# Values estimated by a neural network for real and hypothetical materials (not simulated directly)

ML-HSE06+SOC run on In0.5Ga0.5As0.5625P0.4375/AlP0.4375As0.5625 heterojunction, coherently strained to (110)-oriented GaAs (remark: this method failed a lab check) finished: VBO (In0.5Ga0.5As0.5625P0.4375 − AlAs0.5625P0.4375) = 0.67 eV
ML-HSE06+SOC run on ZnSe/In0.125Ga0.875As on Ge(110) (remark: this method failed a lab check) finished: VBO (ZnSe − In0.125Ga0.875As) = -1.03 eV
ML-HSE06+SOC run on Ga0.8125In0.1875Sb/GaSb0.1875As0.8125 heterojunction, coherently strained to (001)-oriented Al0.375Ga0.625As (remark: this method failed a lab check) finished: VBO (In0.1875Ga0.8125Sb − GaAs0.8125Sb0.1875) = 0.94 eV
ML-HSE06+SOC run on Hg0.6875Zn0.3125S0.0625Te0.9375/Mg0.5Cd0.5Te heterojunction, coherently strained to (001)-oriented InAs0.25Sb0.75 (remark: this method failed a lab check) finished: VBO (Hg0.6875Zn0.3125S0.0625Te0.9375 − Cd0.5Mg0.5Te) = 0.66 eV
ML-HSE06+SOC run on GaP0.75As0.25/GaSb0.625As0.375 heterojunction, coherently strained to (001)-oriented In0.1875Ga0.8125P (remark: this method failed a lab check) finished: VBO (GaAs0.25P0.75 − GaAs0.375Sb0.625) = -1.26 eV
ML-HSE06+SOC run on Ga0.9375Al0.0625N/In0.1875Al0.6875Ga0.125N heterojunction, coherently strained to (0001)-oriented ZnO (remark: this method failed a lab check) finished: VBO (Al0.0625Ga0.9375N − In0.1875Al0.6875Ga0.125N) = 0.23 eV
ML-HSE06+SOC run on In0.25Ga0.75As0.25P0.75/Mg0.1875Cd0.8125S heterojunction, coherently strained to (001)-oriented GaP (remark: this method failed a lab check) finished: VBO (In0.25Ga0.75As0.25P0.75 − Cd0.8125Mg0.1875S) = 1.22 eV
ML-HSE06+SOC run on GaSb/AlSb0.4375As0.5625 heterojunction, coherently strained to (001)-oriented In0.4375Ga0.5625Sb (remark: this method failed a lab check) finished: VBO (GaSb − AlAs0.5625Sb0.4375) = 0.52 eV
ML-HSE06+SOC run on Al0.8125In0.1875P/Ge0.03125Si0.96875 heterojunction, coherently strained to (110)-oriented Si0.125Ge0.875 (remark: this method failed a lab check) finished: VBO (In0.1875Al0.8125P − Si0.96875Ge0.03125) = -0.75 eV
ML-HSE06+SOC run on In0.25Al0.5625Ga0.1875P/In0.0625Al0.1875Ga0.75As0.625P0.375 heterojunction, coherently strained to (001)-oriented GaAs (remark: this method failed a lab check) finished: VBO (In0.25Al0.5625Ga0.1875P − In0.0625Al0.1875Ga0.75As0.625P0.375) = -0.50 eV
ML-HSE06+SOC run on Ga0.5625In0.4375As/Ga0.75In0.25As heterojunction, coherently strained to (110)-oriented InP (remark: this method failed a lab check) finished: VBO (In0.4375Ga0.5625As − In0.25Ga0.75As) = -0.06 eV
ML-HSE06+SOC run on Ga0.125In0.875As/Zn0.4375Cd0.1875Mg0.375S heterojunction, coherently strained to (001)-oriented InAs (remark: this method failed a lab check) finished: VBO (In0.875Ga0.125As − Zn0.4375Cd0.1875Mg0.375S) = 1.29 eV
ML-HSE06+SOC run on In0.8125Ga0.1875P/In0.0625Al0.625Ga0.3125As on In0.5625Al0.4375P(001) (remark: this method failed a lab check) finished: VBO (In0.8125Ga0.1875P − In0.0625Al0.625Ga0.3125As) = -0.08 eV
ML-HSE06+SOC run on In0.75Ga0.25As0.875P0.125/Al0.125Ga0.875Sb on InP(001) (remark: this method failed a lab check) finished: VBO (In0.75Ga0.25As0.875P0.125 − Al0.125Ga0.875Sb) = -0.79 eV
ML-HSE06+SOC run on In0.125Ga0.875As0.375P0.625/GaP0.375As0.625 heterojunction, coherently strained to (110)-oriented In0.0625Al0.9375P (remark: this method failed a lab check) finished: VBO (In0.125Ga0.875As0.375P0.625 − GaAs0.625P0.375) = -0.10 eV
ML-HSE06+SOC run on ZnSe/In0.3125Ga0.6875As0.1875Sb0.8125 heterojunction, coherently strained to (110)-oriented GaSb (remark: this method failed a lab check) finished: VBO (ZnSe − In0.3125Ga0.6875As0.1875Sb0.8125) = -1.25 eV
ML-HSE06+SOC run on GaSb0.375As0.625/AlAs heterojunction, coherently strained to (110)-oriented GaAs (remark: this method failed a lab check) finished: VBO (GaAs0.625Sb0.375 − AlAs) = 1.17 eV
ML-HSE06+SOC run on Ge0.75Si0.25/Sn0.09375Si0.90625 heterojunction, coherently strained to (001)-oriented Si0.5Ge0.5 (remark: this method failed a lab check) finished: VBO (Si0.25Ge0.75 − Si0.90625Sn0.09375) = 0.39 eV
ML-HSE06+SOC run on In0.5Al0.5As0.625P0.375/In0.4375Al0.5625As0.5Sb0.5 heterojunction, coherently strained to (001)-oriented ZnTe (remark: this method failed a lab check) finished: VBO (In0.5Al0.5As0.625P0.375 − In0.4375Al0.5625As0.5Sb0.5) = -0.37 eV
ML-HSE06+SOC run on GaAs/Al0.375Ga0.625As0.0625P0.9375 heterojunction, coherently strained to (001)-oriented GaP (remark: this method failed a lab check) finished: VBO (GaAs − Al0.375Ga0.625As0.0625P0.9375) = 0.89 eV
ML-HSE06+SOC run on In0.1875Ga0.8125As0.5625P0.4375/Mg0.75Cd0.25S heterojunction, coherently strained to (001)-oriented GaSb (remark: this method failed a lab check) finished: VBO (In0.1875Ga0.8125As0.5625P0.4375 − Cd0.25Mg0.75S) = 1.85 eV
ML-HSE06+SOC run on In0.25Al0.0625Ga0.6875As0.5P0.5/Zn0.3125Cd0.4375Mg0.25S on AlAs0.9375P0.0625(001) (remark: this method failed a lab check) finished: VBO (In0.25Al0.0625Ga0.6875As0.5P0.5 − Zn0.3125Cd0.4375Mg0.25S) = 1.47 eV
ML-HSE06+SOC run on Si0.65625Ge0.21875Sn0.125/Ge0.5Si0.5 heterojunction, coherently strained to (001)-oriented GaAs (remark: this method failed a lab check) finished: VBO (Si0.65625Ge0.21875Sn0.125 − Si0.5Ge0.5) = 0.00 eV
ML-HSE06+SOC run on Al0.5Ga0.5As0.8125Sb0.1875/InAs0.0625P0.9375 on GaAs(110) (remark: this method failed a lab check) finished: VBO (Al0.5Ga0.5As0.8125Sb0.1875 − InAs0.0625P0.9375) = 0.25 eV
ML-HSE06+SOC run on Ge0.5Si0.5/Zn0.375Cd0.625S0.3125Se0.6875 heterojunction, coherently strained to (001)-oriented Si (remark: this method failed a lab check) finished: VBO (Si0.5Ge0.5 − Zn0.375Cd0.625S0.3125Se0.6875) = 0.97 eV
ML-HSE06+SOC run on GaAs0.375Sb0.625/GaAs on In0.25Ga0.75As(001) (remark: this method failed a lab check) finished: VBO (GaAs0.375Sb0.625 − GaAs) = 0.60 eV
ML-HSE06+SOC run on MgS/Al0.9375In0.0625P heterojunction, coherently strained to (001)-oriented GaAs (remark: this method failed a lab check) finished: VBO (MgS − In0.0625Al0.9375P) = -1.84 eV
ML-HSE06+SOC run on In0.5Al0.1875Ga0.3125As/GaSb0.4375As0.5625 heterojunction, coherently strained to (001)-oriented GaAs (remark: this method failed a lab check) finished: VBO (In0.5Al0.1875Ga0.3125As − GaAs0.5625Sb0.4375) = -0.52 eV
ML-HSE06+SOC run on ZnTe0.8125S0.1875/AlP0.1875As0.8125 heterojunction, coherently strained to (001)-oriented InAs0.375P0.625 (remark: this method failed a lab check) finished: VBO (ZnS0.1875Te0.8125 − AlAs0.8125P0.1875) = 0.17 eV
ML-HSE06+SOC run on GaSb/AlSb0.1875As0.8125 heterojunction, coherently strained to (001)-oriented GaSb (remark: this method failed a lab check) finished: VBO (GaSb − AlAs0.8125Sb0.1875) = 0.67 eV
ML-HSE06+SOC run on Zn0.625Mg0.375O/Ga0.25Al0.75N heterojunction, coherently strained to (0001)-oriented ZnO (remark: this method failed a lab check) finished: VBO (Mg0.375Zn0.625O − Al0.75Ga0.25N) = 0.07 eV
ML-HSE06+SOC run on AlSb/AlSb0.625As0.375 heterojunction, coherently strained to (001)-oriented In0.25Ga0.75As (remark: this method failed a lab check) finished: VBO (AlSb − AlAs0.375Sb0.625) = 0.34 eV